Estimated by a model fitted to DFT

Task: estimate the ML-estimated r2SCAN+rVV10 result for I4/mcm Nb5Si3(100) on Fd-3m Bi2Ru2O7(100).
Answer: separation work 3.46 J m⁻²

Q: What does ML-estimated r2SCAN+rVV10 give for Rb2HgO2 (101) (I4/mmm)/La2O2Te (102) (I4/mmm)?
A: The separation work is 0.8 J m⁻².

Task: estimate the ML-estimated r2SCAN+rVV10 result for Fm-3m PmPo(100) on Fm-3m Al(111).
Answer: separation work 1.16 J m⁻²

Q: What does ML-estimated r2SCAN+rVV10 give for Li(110) on ZrO2(100) (polar orthorhombic hafnia structure) (remark: this method failed a lab check: a work of adhesion's change between two substrates)?
A: The ideal work of separation (W_sep) is 1.57 J m⁻².

Task: estimate the ML-estimated r2SCAN+rVV10 result for Bi2Ir2O7 (100) (Fd-3m)/TiSi2 (010) (Cmcm).
Answer: separation work 3.06 J m⁻²

Q: What does ML-estimated r2SCAN+rVV10 give for Tl (10-10) (P6_3/mmc)/Al (110) (Fm-3m)?
A: The separation work is 1.04 J m⁻².

Q: What does ML-estimated r2SCAN+rVV10 give for Mn2Au (110) (I4/mmm)/Hf2Ge (112) (I4/mcm)?
A: The separation work is 2.93 J m⁻².

Q: What does ML-estimated r2SCAN+rVV10 give for P63/mmc Nb2AlC(0001) on Pnma PbBr2(001) (remark: this method failed a lab check: work of separation)?
A: The separation work is 1.88 J m⁻².

Q: What does ML-estimated r2SCAN+rVV10 give for ScB12 (100) (Fm-3m)/Bi2GeO5 (100) (Cmc2_1) (remark: this method failed a lab check: work of separation)?
A: The separation work is 2.45 J m⁻².

Task: estimate the ML-estimated r2SCAN+rVV10 result for Bi (0001) (R-3m)/MnPt (110) (P4/mmm).
Answer: separation work 1.41 J m⁻²

Task: estimate the ML-estimated r2SCAN+rVV10 result for SrSb2O6 (10-11) (P-31m)/TeO3 (01-12) (R-3c).
Answer: separation work 1.68 J m⁻²

Task: estimate the ML-estimated r2SCAN+rVV10 result for PtSe2 (0001) (P-3m1)/Hf2N2S (0001) (P-3m1) (remark: this method failed a lab check: work of separation).
Answer: separation work 0.78 J m⁻²

Task: estimate the ML-estimated r2SCAN+rVV10 result for Im-3m Mo(110) on Pm-3m VTc(111).
Answer: separation work 5.02 J m⁻²

Q: What does ML-estimated r2SCAN+rVV10 give for Pmmn CuTe(001) on P-6m2 WC(11-20)?
A: The separation work is 1.23 J m⁻².

Task: estimate the ML-estimated r2SCAN+rVV10 result for ZrPtGe (001) (Pnma)/PbTi3O7 (001) (P2_1/m) (remark: this method failed a lab check: work of separation).
Answer: separation work 2.06 J m⁻²

Task: estimate the ML-estimated r2SCAN+rVV10 result for the TaN-terminated ε-TaN-type TaN (0001)/Li (110) interface (remark: this method has passed no lab check, and failed one on pairs that react).
Answer: ideal work of separation (W_sep) 2.86 J m⁻²

Task: estimate the ML-estimated r2SCAN+rVV10 result for In (110) (I4/mmm)/PbTi3O7 (001) (P2_1/m) (remark: this method failed a lab check: work of separation).
Answer: separation work 0.6 J m⁻²

Task: estimate the ML-estimated r2SCAN+rVV10 result for BaWO4 (101) (I4_1/a)/GeS (001) (Pnma).
Answer: separation work 0.34 J m⁻²

Task: estimate the ML-estimated r2SCAN+rVV10 result for the NbN (110)/Nb (110) interface (remark: this method has passed no lab check, and failed one on pairs that react).
Answer: ideal work of separation (W_sep) 4.13 J m⁻²

Q: What does ML-estimated r2SCAN+rVV10 give for Fe3Al (100) (Fm-3m)/GaAs (100) (F-43m) (remark: this method failed a lab check: work of separation)?
A: The separation work is 2.95 J m⁻².

Q: What does ML-estimated r2SCAN+rVV10 give for R-3m Bi(0001) on Pnma SnS(100) (remark: this method failed a lab check: work of separation)?
A: The separation work is 0.35 J m⁻².

Q: What does ML-estimated r2SCAN+rVV10 give for the C-terminated WC (0001)/Ti (0001) interface (remark: this method has passed no lab check, and failed one on pairs that react)?
A: The ideal work of separation (W_sep) is 10.04 J m⁻².

Task: estimate the ML-estimated r2SCAN+rVV10 result for YB12 (110) (Fm-3m)/Cu3VS4 (110) (P-43m) (remark: this method failed a lab check: work of separation).
Answer: separation work 1.87 J m⁻²

Task: estimate the ML-estimated r2SCAN+rVV10 result for Pt2Si (112) (I4/mmm)/VTc (111) (Pm-3m).
Answer: separation work 4.25 J m⁻²